# Values estimated by a neural network for real and hypothetical materials (not simulated directly)

| Compound | Symmetry | Theory | Estimated band gap with spin-orbit coupling [eV] |
|---|---|---|---|
| rhombohedral ordered In₃AsSe₂.₅S₀.₅ | R3, No. 146 | ML-DFT-HSE06 | 1.26 |